* SrZrxSn1−xO3 (x = 0.5)/KxAg1−xNbO3 (x = 0.5) heterostructure on SrTiO3(001): an ML model of a dielectric-dependent hybrid + spin-orbit coupling (remark: this method failed a lab check) hole barrier from the first layer into the second -1.12 eV
* PbSnO3/NaNbO3 heterostructure on SrTiO3(001): an ML model of a dielectric-dependent hybrid + spin-orbit coupling (remark: this method failed a lab check) hole barrier from the first layer into the second 0.70 eV
* β-Al0.5In0.25Ga1.25O3/β-AlxIn1−xGaO3 (x = 0.75) heterostructure on β-In0.25Ga1.75O3(001): an ML model of a dielectric-dependent hybrid + spin-orbit coupling (remark: this method failed a lab check) hole barrier from the first layer into the second 0.10 eV
* LaAlxSc1−xO3 (x = 0.75)/KxNa1−xTaO3 (x = 0.5) heterostructure on SrTi0.25Ge0.75O3(001): an ML model of a dielectric-dependent hybrid + spin-orbit coupling (remark: this method failed a lab check) hole barrier from the first layer into the second 0.24 eV
* SrSnO3/KxNa1−xTaO3 (x = 0.5) heterostructure on Ba0.5Sr0.5Zr0.25Hf0.75O3(001): an ML model of a dielectric-dependent hybrid + spin-orbit coupling (remark: this method failed a lab check) hole barrier from the first layer into the second -0.57 eV
* KTaxSb1−xO3 (x = 0.75)/LaScO3 heterostructure on SrTiO3(001): an ML model of a dielectric-dependent hybrid + spin-orbit coupling (remark: this method failed a lab check) hole barrier from the first layer into the second -0.57 eV
* β-(AlxGa1−x)2O3 (x = 0.625)/β-(InxGa1−x)2O3 (x = 0.125) heterostructure on β-Al1.25In0.25Ga0.5O3(010): an ML model of a dielectric-dependent hybrid + spin-orbit coupling (remark: this method failed a lab check) hole barrier from the first layer into the second -0.06 eV
* PbSnO3/BaZrxGe1−xO3 (x = 0.75) heterostructure on LaScO3(001): an ML model of a dielectric-dependent hybrid + spin-orbit coupling (remark: this method failed a lab check) hole barrier from the first layer into the second 0.80 eV
* LaGaxLu1−xO3 (x = 0.5)/LaInO3 heterostructure on Ba0.5Ca0.5Zr0.5Hf0.5O3(001): an ML model of a dielectric-dependent hybrid + spin-orbit coupling (remark: this method failed a lab check) hole barrier from the first layer into the second 0.10 eV
* KTaxSb1−xO3 (x = 0.5)/BaxSr1−xTiO3 (x = 0.5) heterostructure on NaTa0.5Sb0.5O3(001): an ML model of a dielectric-dependent hybrid + spin-orbit coupling (remark: this method failed a lab check) hole barrier from the first layer into the second -1.01 eV
* NaSbO3/KxNa1−xSbO3 (x = 0.5) heterostructure on BiScO3(001): an ML model of a dielectric-dependent hybrid + spin-orbit coupling (remark: this method failed a lab check) hole barrier from the first layer into the second -0.08 eV
* BiLuO3/YLuO3 heterostructure on GdInO3(001): an ML model of a dielectric-dependent hybrid + spin-orbit coupling (remark: this method failed a lab check) hole barrier from the first layer into the second 0.56 eV
* PbZrO3/SrHfxSn1−xO3 (x = 0.25) heterostructure on GdScO3(001): an ML model of a dielectric-dependent hybrid + spin-orbit coupling (remark: this method failed a lab check) hole barrier from the first layer into the second 1.53 eV
* Ba0.5Pb0.5HfO3/BaSnO3 on SrTiO3(001): an ML model of a dielectric-dependent hybrid + spin-orbit coupling (remark: this method failed a lab check) hole barrier from the first layer into the second 1.30 eV
* β-(AlxGa1−x)2O3 (x = 0.125)/β-Ga2O3 heterostructure on β-Al1.25In0.5Ga0.25O3(010): an ML model of a dielectric-dependent hybrid + spin-orbit coupling (remark: this method failed a lab check) hole barrier from the first layer into the second 0.03 eV
* NaSbO3/CaZrO3 heterostructure on PbZr0.5Hf0.5O3(001): an ML model of a dielectric-dependent hybrid + spin-orbit coupling (remark: this method failed a lab check) hole barrier from the first layer into the second 0.01 eV